Estimated by a model fitted to DFT

Al on Hf's site next to interstitial O in o-HfO2 (Pca21) was studied in surrogate HSE06 (remark: shallow levels aren't counted), where its 0/-1 charge-state transition energy above the VBM equals 1.43 eV.

Within estimated HSE06, Sc on the Ga sublattice directly beside one Sb atom in place of a host Zn atom in InGaZnO4 (P2/m) (an ordered alloy) (remark: shallow levels aren't counted) is found to have an energy of the +2/+1 transition above the valence band top of 2.1 eV.